Estimated by a model fitted to DFT

Compound & Theory & Remark & Work of separation [J m-2] \\
\hline
Fd-3m ZrMo2(111) on I4/mmm TiH2(101) & ML-r²SCAN+rVV10 & - & 4.11 \\
Be (0001)/Er (10$\bar{1}$0) interface & ML-r²SCAN+rVV10 & - & 2.97 \\
Cs$_{2}$SnCl$_{6}$ (111)/hexagonal ZnS (0001)B interface & ML-r²SCAN+rVV10 & - & 0.28 \\
MgS (100)/orthorhombic SrZrO$_{3}$ (010) interface & ML-r²SCAN+rVV10 & - & 0.83 \\
FePt (101)/Ba$_{2}$Bi$_{2}$O$_{5}$ (100) interface & ML-r²SCAN+rVV10 & this method failed a lab check: work of separation & 1.43 \\
Pnma TaVO5(100) on Fm-3m CaS(100) & ML-r²SCAN+rVV10 & - & 0.29 \\
I4/m Nb5Te4(110) on Fm-3m Co(110) & ML-r²SCAN+rVV10 & - & 1.97 \\
Cr$_{2}$AlC (0001)/RbSmS$_{2}$ (10$\bar{1}$4) interface & ML-r²SCAN+rVV10 & this method failed a lab check: work of separation & 1.89 \\